Estimates from a network trained on simulations (not simulated directly).

When amorphous As9Sb35Se56 (at.%) is calculated with ML-r2SCAN+rVV10 (remark: a learned potential made the glass), the volumetric mass density is 5.13 g/cm3.

When amorphous Si0.96B0.04O0.56N0.95 is calculated with ML-r2SCAN+rVV10 (remark: a learned potential made the glass), the Young's modulus (Y) is 190 GPa.

When a neutral V_Ca center in triclinic Ca4ZrTiO8 (No. 2) (Ca-rich) is calculated with ML-DFT (r2SCAN), the ΔE_f is 9.03 eV.

We ran ML-r2SCAN+D4 on monoclinic MoO2(SeO3) (No. 14) and found that its bulk modulus B_0 is 37.7 GPa.

We ran ML-r2SCAN+rVV10 on tetragonal NdOF (No. 129) and found that its bulk modulus B_0 is 133 GPa.

We ran ML-r2SCAN+U on rhombohedral NiSc3O6 (No. 148) and found that its estimated VBM–CBM gap is 1.14 eV.

We ran an ML model of a learned potential on amorphous Ga11As16Te64Se9 (at.%) and found that its volumetric mass density is 5.38 g/cm3.

We ran ML-DFT (r2SCAN) on tetragonal ScHf5Fe4 (No. 123) and found that its bare plasma frequency ω_pl is 2.75 eV.

When a C_P center in rhombohedral CsNa2Cu3P2 (No. 166) is calculated with ML-DD-RSH-CAM (remark: further charges may be stable), the acceptor level (0/−) above E_v is 0.81 eV.

We ran ML-DFT (r2SCAN) on a neutral V_Y center in hexagonal YAu2 (No. 191) (Y-rich) and found that its ΔE_f is 3.30 eV.

When orthorhombic Ti36Cu5Sn15Ru24 (No. 51) is calculated with ML-DFT (r2SCAN), the E_form is -0.58 eV atom⁻¹.

We ran ML-DFT (r2SCAN) on orthorhombic RaLaSbO5 (No. 33) and found that its estimated VBM–CBM gap is 3.48 eV.

When orthorhombic Pb2NiWO6 (No. 62) is calculated with ML-r2SCAN+U (remark: without LO-TO splitting), the highest optical phonon frequency at Γ is 855 cm^-1.

We ran ML-DFT (r2SCAN) on Ta2AlC on top of β-Ga2O3 (100) and found that its interfacial energy γ is -1.23 J m⁻².

When a Mo_V center in orthorhombic ScVO4 (No. 63) is calculated with ML-DD-RSH-CAM (remark: further charges may be stable), the acceptor level (0/−) above E_v is 5.65 eV.

When the Pt3Sn (111)/ZrO2 (210) (polar orthorhombic hafnia type) interface is calculated with ML-r2SCAN+rVV10 with HSE06 band edges, the n-type SBH is 2.63 eV.